Estimated by a model fitted to DFT

ML-predicted r2SCAN+rVV10 run on cubic LaSn3(111)/orthorhombic Ag2GeS3(010) junction (remark: this method failed a lab check: work of separation) finished: ideal work of separation (W_sep) = 1.03 J/m2
ML-predicted r2SCAN+rVV10 run on Pnma GeSe(001) on F-43m GaN(110) finished: ideal work of separation (W_sep) = 1.03 J/m2
ML-predicted r2SCAN+rVV10 run on L12-ordered CuAu3(100)/tetragonal ZnGeAs2(100) junction (remark: this method failed a lab check: work of separation) finished: ideal work of separation (W_sep) = 1.84 J/m2
ML-predicted r2SCAN+rVV10 run on cubic VFeSb(110)/rhombohedral KYS2(10-14) junction finished: ideal work of separation (W_sep) = 0.89 J/m2
ML-predicted r2SCAN+rVV10 run on tetragonal TaP(001)/orthorhombic InS(100) junction (remark: this method failed a lab check: work of separation) finished: ideal work of separation (W_sep) = 3 J/m2
ML-predicted r2SCAN+rVV10 run on face-centered cubic Rh(111)/tetragonal WSi2(110) junction finished: ideal work of separation (W_sep) = 5.21 J/m2
ML-predicted r2SCAN+rVV10 run on body-centered cubic W(100)/orthorhombic In4Te3(010) junction (remark: this method failed a lab check: work of separation) finished: ideal work of separation (W_sep) = 1.62 J/m2
ML-predicted r2SCAN+rVV10 run on cubic HgF2(111)/monoclinic BiVO4(010) junction finished: ideal work of separation (W_sep) = 0.71 J/m2
ML-predicted r2SCAN+rVV10 run on P-3m1 Ge2Sb2Te5(0001) on P-62m CaAgP(10-10) finished: ideal work of separation (W_sep) = 0.85 J/m2
ML-predicted r2SCAN+rVV10 run on cubic CaTe(100)/trigonal GeO2(01-11) junction finished: ideal work of separation (W_sep) = 1.37 J/m2
ML-predicted r2SCAN+rVV10 run on hexagonal Nb3S4(11-20)/low-pressure Mg3BN3(10-12) junction (remark: this method failed a lab check: work of separation) finished: ideal work of separation (W_sep) = 2.04 J/m2
ML-predicted r2SCAN+rVV10 run on Pm-3m FeRh(100) on Fm-3m TbAs(100) finished: ideal work of separation (W_sep) = 3.12 J/m2
ML-predicted r2SCAN+rVV10 run on PbF2(111) (fluorite type)/Al3Sc(111) interface (remark: this method failed a lab check: a work of adhesion's change between two substrates) finished: separation work = 1 J/m2
ML-predicted r2SCAN+rVV10 run on L12 Ni3Si(100)/TiSi2(001) (Cmcm) junction finished: ideal work of separation (W_sep) = 4.66 J/m2
ML-predicted r2SCAN+rVV10 run on ε-Ni3N(0001)/orthorhombic SrSn(111) junction finished: ideal work of separation (W_sep) = 2.34 J/m2
ML-predicted r2SCAN+rVV10 run on Pm-3m YB6(111) on P63/mmc RhTe(10-10) finished: ideal work of separation (W_sep) = 0.65 J/m2